ML-r2SCAN meta-GGA gives TlGeO<sub>2</sub> (P2<sub>1</sub>/c, no. 14) a shear modulus G of 10.7 GPa.
ML-r2SCAN meta-GGA gives BaHfMnO4 (P21/m) a shear modulus G of 24.6 GPa.
ML-r2SCAN+rVV10 predicts that CaFe4O9 (P-1) has a shear modulus G of 50 GPa.
ML-r2SCAN meta-GGA gives Bi<sub>2</sub>BaSe<sub>4</sub> (Pm, no. 6) a shear modulus G of 17.5 GPa.
ML-r2SCAN+rVV10 predicts that CaBaNa (Imma, no. 74) has a shear modulus G of 6.3 GPa.
ML-r2SCAN+rVV10 predicts that GaFe<sub>2</sub>CsTe<sub>4</sub> (I-42m, no. 121) has a shear modulus G of 14.4 GPa.
ML-r2SCAN meta-GGA predicts that Sn<sub>6</sub>Pt<sub>2</sub>Co (I4/mmm, no. 139) has a shear modulus G of 35.2 GPa.
ML-r2SCAN meta-GGA predicts that LaRu<sub>2</sub>CSn (Cmcm, no. 63) has a shear modulus G of 55 GPa.
ML-r2SCAN+rVV10 gives Al<sub>2</sub>BaAs<sub>2</sub> (P6<sub>3</sub>/mmc, no. 194) a shear modulus G of 38.9 GPa.
ML-r2SCAN meta-GGA predicts that TiTa2FeMnGeC3 (P4mm) has a shear modulus G of 127 GPa.
ML-r2SCAN meta-GGA predicts that V<sub>2</sub>Zn<sub>2</sub>BaO<sub>8</sub> (P-3, no. 147) has a shear modulus G of 18.9 GPa.
ML-r2SCAN meta-GGA gives Mg<sub>2</sub>Sb<sub>12</sub>Cl<sub>39</sub>F<sub>25</sub> (P1, no. 1) a shear modulus G of 4.23 GPa.
ML-r2SCAN meta-GGA gives Tb3Co7Be2 (R-3m) a shear modulus G of 44.9 GPa.
ML-r2SCAN meta-GGA gives Ti5VSe10 (P-1) a shear modulus G of 38.3 GPa.
ML-r2SCAN meta-GGA gives PtCo<sub>2</sub>Si<sub>2</sub> (C2, no. 5) a shear modulus G of 87 GPa.
ML-r2SCAN meta-GGA predicts that Pt<sub>7</sub>Ba<sub>2</sub>O<sub>18</sub> (P-1, no. 2) has a shear modulus G of 67 GPa.